{"formula": "BaYCuSe3", "sg": "Cmcm, no. 63", "case": "sodium atom occupying a barium lattice site, in the growth limit that most favours this defect", "xc": "ML-r2SCAN+rVV10 with HSE06 band edges", "remark": "further charges may be stable", "formation energy with Fermi level at valence band top (charge 0) [eV]": 0.66}